Estimated by a model fitted to DFT

Compound, System, Functional, Remark, Charge-state transition level (-/2-) under the CBM [eV]
baddeleyite-type hafnium(IV) oxide, lutetium incorporated on the hafnium sublattice adjacent to an interstitial vanadium atom, estimated DFT-HSE06, shallow levels aren't counted, 0.54